# Neural-network predictions for real and hypothetical materials (not simulated directly)

When the (101) facet of Sc5Rh2Sb (scandium rhodium antimonide) in No. 140 is calculated with ML-r²SCAN, the γ_surf is 1.23 J/m^2. We ran ML-r²SCAN on CaSn3S4 (calcium tin sulfide) in No. 221 and found that its bulk modulus B_0 is 59 GPa. We ran ML-r²SCAN on Cd4SnGe3N8 in P1 and found that its predicted band gap is 0.90 eV. We ran ML-r2SCAN+rVV10, without spin-orbit coupling, averaged at 300 K, over all directions on Cd6SnSe4S4 in No. 111 and found that its avg. m_h* is 0.81 m_e.